Estimates for ideal, clean interfaces

an orthorhombic MgGeN2 (100)/cubic CaO (100) junction was studied in surrogate r²SCAN+rVV10, where its work of separation per unit area equals 1.2 J/m^2.
Within surrogate r²SCAN+rVV10, a hexagonal V2AlC (0001)/cubic Na (111) junction is found to have a work of separation per unit area of 1.5 J/m^2.